Machine-learning estimates, not calculations

| formula | symmetry | system | method | remark | result |
|---|---|---|---|---|---|
| beta-gallium(III) oxide | C2/m | Na replacing Ga next to Re replacing Ga | estimated HSE06 hybrid DFT | - | binding energy (neutral defects, energy released on pairing) 5.37 eV |
| m-hafnia | - | Be replacing Hf next to Ti replacing Hf | ML-HSE06 hybrid DFT | - | binding energy (neutral defects, energy released on pairing) 0.44 eV |
| 4H-SiC | P63mc | B on C's site next to Ga on C's site | estimated HSE06 hybrid DFT | shallow levels aren't counted | (+1/0) CTL above the VBM 0.57 eV |
| alpha-aluminum oxide | R-3c | B replacing Al next to a Fe interstitial | surrogate HSE06 hybrid DFT | - | binding energy (B_Al^× + Fe_i^• -> (B_Al-Fe_i)^•, energy released on pairing) 0.94 eV |
| 2H-tungsten disulphide | - | C replacing S next to a F interstitial | estimated HSE06 hybrid DFT | shallow levels aren't counted | (-1/-2) CTL below the CBM 0.24 eV |
| rutile GeO2 | P42/mnm | Li on Ge's site next to Ta on Ge's site | surrogate HSE06 hybrid DFT | - | binding energy (Li_Ge^× + Ta_Ge^• -> (Li_Ge-Ta_Ge)^•, energy released on pairing) 0.64 eV |
| HfSiO4 | I41/amd | Y on Hf's site next to a vacancy of Hf | ML-estimated HSE06 hybrid DFT | shallow levels aren't counted | (0/-1) CTL above the VBM 1.22 eV |
| diamond cubic silicon | Fd-3m | H interstitial next to a Mn interstitial | surrogate HSE06 hybrid DFT | - | binding energy (neutral defects, energy released on pairing) 2.22 eV |
| h-BN | P63/mmc | C on N's site next to Ge on B's site | estimated HSE06 hybrid DFT | - | binding energy (C_N′ + Ge_B^• -> (C_N-Ge_B)^×, energy released on pairing) 2.22 eV |